Estimates for ideal, clean interfaces

an I4/mmm NbPd3(001)/I4/mmm TiAl3(112) junction was studied in ML-predicted r2SCAN+rVV10, where its interfacial work of separation equals 4.04 J/m^2. Within ML-predicted r2SCAN+rVV10, a P2_1/m MoTe2(001)/P6_3/mmc Nb2GaC(0001) junction is found to have an interfacial work of separation of 2.11 J/m^2. Fm-3m PaAs(100) on Pnma CoB(210) was studied in ML-predicted r2SCAN+rVV10, where its interfacial work of separation equals 2.71 J/m^2. Within ML-predicted r2SCAN+rVV10, Pt(001)/CaWO4(112) (scheelite type) (remark: this method failed a lab check: a work of adhesion's change between two substrates) is found to have an interfacial work of separation of 0.82 J/m^2. Pnma Nb2C(100) on I4/mmm Rb2CaH4(001) was studied in ML-predicted r2SCAN+rVV10 (remark: this method failed a lab check: work of separation), where its interfacial work of separation equals 0.72 J/m^2. Within ML-predicted r2SCAN+rVV10, Cu(001)/In2O3(110) (bixbyite structure) (remark: this method failed a lab check: a work of adhesion's change between two substrates) is found to have an interfacial work of separation of 1.72 J/m^2. an Im-3m Cr(110)/Fd-3m LaMg2(111) junction was studied in ML-predicted r2SCAN+rVV10, where its interfacial work of separation equals 2.45 J/m^2. a P6_3/mmc Hf3Al3C5(0001)/I4_1md NbP(101) junction was studied in ML-predicted r2SCAN+rVV10, where its interfacial work of separation equals 2.68 J/m^2.